## CdAg on amorphous HfO2
ML-r2SCAN results
remark: a learned potential made the glass; this method failed a lab check
effective work function (EWF): 3.89 eV